| Formula | Symmetry | Theory | Result |
|---|---|---|---|
| ZnPbCl4 | I41/amd | ML-r²SCAN+rVV10 | splitting of the top two valence bands 0.010 eV |
| Hg7La3Rb3S13 | R3 | ML-r2SCAN | Debye temperature from the first moment of the phonon density of states 273 K |